Machine-learning estimates, not calculations

| Crystal | Symmetry | System | Functional | Remark | Result |
|---|---|---|---|---|---|
| cassiterite (tin dioxide) | - | (C_i + Nb_Sn) complex | surrogate HSE06 | shallow levels aren't counted | (3+/1+) charge transition level above the VBM 2.07 eV |
| monoclinic hafnium oxide | - | (Si_Hf + K_Hf) complex | ML-estimated HSE06 | shallow levels aren't counted | (1+/0) charge transition level above the VBM 0.98 eV |
| zinc-blende GaP | F-43m | Se on P's site next to interstitial P | ML-estimated HSE06 | shallow levels aren't counted | (1+/0) charge transition level above the VBM 0.55 eV |
| wurtzite ZnO | P63mc | F on O's site next to N on O's site | ML-estimated HSE06 | shallow levels aren't counted | (1+/0) charge transition level above the VBM 0.9 eV |
| monoclinic ZrO2 | P21/c | Li on Zr's site next to W on Zr's site | surrogate HSE06 | shallow levels aren't counted | (2+/1+) charge transition level above the VBM 0.74 eV |
| alpha-Al2O3 | R-3c | Be on Al's site next to N on O's site | ML-estimated HSE06 | shallow levels aren't counted | (0/1−) charge transition level above the VBM 2.22 eV |
| cubic scandium oxide | Ia-3 | (Cl_O + Be_Sc) complex | estimated HSE06 | shallow levels aren't counted | (1−/2−) charge transition level above the VBM 5.61 eV |
| beta-silicon nitride | - | (O_N + Nb_Si) complex | ML-predicted HSE06 | shallow levels aren't counted | (1−/2−) charge transition level above the VBM 4.11 eV |
| rutile germanium dioxide | P4_2/mnm | (Be_Ge + As_O) complex | estimated HSE06 | shallow levels aren't counted | (2−/3−) charge transition level above the VBM 3.55 eV |
| 3C-silicon carbide | F-43m | (Pd_Si + Ag_C) complex | surrogate HSE06 | shallow levels aren't counted | (0/1−) charge transition level above the VBM 1.18 eV |
| cubic diamond (carbon) | - | (O_i + Pd_C) complex | estimated HSE06 | shallow levels aren't counted | (0/1−) charge transition level above the VBM 3.19 eV |
| cubic boron nitride | - | (O_i + Na_i) complex | ML-estimated HSE06 | shallow levels aren't counted | (1+/1−) charge transition level above the VBM 3.54 eV |
| anatase TiO2 | I41/amd | Mn on Ti's site next to Y on Ti's site | ML-estimated HSE06 | shallow levels aren't counted | (1−/2−) charge transition level above the VBM 2.42 eV |
| indium phosphide | - | (Hf_In + Ga_P) complex | surrogate HSE06 | shallow levels aren't counted | (1+/0) charge transition level above the VBM 0.51 eV |
| IGZO | P2/m | (F_i + Y_Ga) complex, long-range-ordered alloy | ML-HSE06 | shallow levels aren't counted | (0/1−) charge transition level above the VBM 0.91 eV |
| aluminum nitride | - | (Be_i + Ca_Al) complex | ML-estimated HSE06 | shallow levels aren't counted | (2+/1+) charge transition level above the VBM 0.12 eV |